A fitted model's guesses for real and hypothetical materials (not calculations)

We ran ML-HSEsol on MgAl<sub>6</sub>P<sub>4</sub>Te<sub>4</sub> in F-43m, No. 216 and found that its high-frequency dielectric constant is 7.1.
When Sr<sub>2</sub>H<sub>2</sub>O in Ibam, No. 72 is calculated with ML-HSEsol (remark: without LO-TO splitting), the highest-frequency Γ mode without LO–TO splitting is 987 cm^-1.
When the (102) surface of Ca2P3Os5Pd2Pt3 in C2/m is calculated with ML-r2SCAN, the surface formation energy is 1.7 J m-2.
We ran ML-r2SCAN with HSE06 band edges on a W substitutional on Ta in Zn<sub>2</sub>Ta<sub>2</sub>O<sub>7</sub> in C2/c, No. 15 (remark: further charges may be stable) and found that its charge-state transition level (0/-) referenced to the VBM is 4.6 eV.
We ran ML-r2SCAN+rVV10 on the (010) surface of Ge4H3KN2O4 in C2/c (from the bulk band edges) and found that its ionization energy is 6.2 eV.
We ran ML-r2SCAN on Ca3GdTe4 in R-3m (remark: without LO-TO splitting) and found that its highest-frequency Γ mode without LO–TO splitting is 212 cm^-1.
When amorphous Er<sub>0.6</sub>Hf<sub>0.4</sub>O<sub>1.7</sub> deposited on InGaAs<sub>2</sub> is calculated with ML-r2SCAN with hybrid band edges (remark: a learned potential made the glass; this method failed a lab check; 4f levels left out), the conduction band offset (Er<sub>0.6</sub>Hf<sub>0.4</sub>O<sub>1.7</sub> relative to InGaAs<sub>2</sub>) is 2.8 eV.
We ran ML-r2SCAN+rVV10 with HSE06 band edges on cubic SrN<sub>2</sub>O<sub>6</sub> (110)/cubic GaAs (110) and found that its VBO (SrN<sub>2</sub>O<sub>6</sub> − GaAs) is -4.7 eV.
We ran ML-r2SCAN on Hf<sub>2</sub>B in R-3m, No. 166 and found that its ρ(300 K) is 39 micro-ohm cm.
We ran ML-r2SCAN+rVV10 with HSE06 band edges on ML BiOCl on a Ca<sub>2</sub>N electrode (remark: this method failed a lab check) and found that its Schottky barrier Φ<sub>n</sub> is -0.4 eV.
When crystalline Hf<sub>3</sub>NbRe<sub>4</sub>/amorphous ZrO<sub>2</sub> is calculated with ML-r2SCAN (remark: a learned potential made the glass; this method failed a lab check), the Φ<sub>m</sub>,eff is 3.7 eV.
We ran ML-r2SCAN+rVV10 on the hexagonal VP (10-10)/tetragonal Sr<sub>2</sub>Nb<sub>5</sub>O<sub>9</sub> (001) interface (remark: this method failed a lab check) and found that its work of separation (WoS) is 1.3 J m-2.
When Be<sub>2</sub>(BO<sub>3</sub>)(NO<sub>3</sub>) in Pma2, No. 28 is calculated with ML-r2SCAN, the heat of formation is -1.9 eV/atom.
When CaMg<sub>2</sub>Ir<sub>2</sub> in P4/mbm, No. 127 is calculated with ML-r2SCAN, the bulk modulus is 98 GPa.
We ran ML-r2SCAN on B and Y on each other's sites in Y3B5O12 in Ia-3d (charge: 0) and found that its swap energy ΔE<sub>swap</sub> for two nearby atoms is 6.0 eV.
When AgSnBrCl<sub>6</sub> in C2, No. 5 is calculated with ML-r2SCAN+U+rVV10, the predicted electronic band gap is 0.8 eV.
We ran ML-r2SCAN on the (101) surface of La2Pt5Zn5 in Pmmm and found that its ΔE_F* (r2SCAN) is -2.1 eV.
When interstitial Cu in MgIn<sub>4</sub>As<sub>4</sub>Se in R3m, No. 160 is calculated with an ML model of the study of a defect (r2SCAN+rVV10, against HSE06's band edges) (remark: further charges may be stable), the formation energy of the defect with the Fermi level at mid-gap, under growth conditions that favour it is 0.8 eV.
We ran ML-GW (G0W0 from r2SCAN) on Na<sub>3</sub>Sr<sub>4</sub>Sc<sub>4</sub>Sb<sub>3</sub>O<sub>19</sub> in R-3c, No. 167 and found that its predicted electronic band gap is 5.7 eV.
When cubic C (110)/hexagonal BeO (11-20) is calculated with ML-r2SCAN+rVV10 with HSE06 band edges, the VBO (C − BeO) is 2.9 eV.
When Al<sub>0.3</sub>Sn<sub>0.27</sub>In<sub>0.26</sub>Hf<sub>0.17</sub>O<sub>1.72</sub> glass is calculated with ML-r2SCAN with HSE06's shift (remark: a learned potential made the glass; this method failed a lab check), the predicted band gap energy by the Tauc method is 3.3 eV.
When KAgCu<sub>2</sub>Cl<sub>4</sub> in I222, No. 23 is calculated with ML-r2SCAN+rVV10, the average electron effective mass is 0.6 m₀.
We ran ML-r2SCAN on Y<sub>3</sub>Hf<sub>6</sub>ZrN<sub>9</sub> in P-6, No. 174 and found that its heat of formation is -1.8 eV/atom.
When P-6m2 WN(0001) on C2/m In2Si2O7(110) is calculated with ML-r2SCAN+rVV10 with HSE06 band edges (remark: this method failed a lab check), the Schottky barrier Φ<sub>n</sub> is 0.4 eV.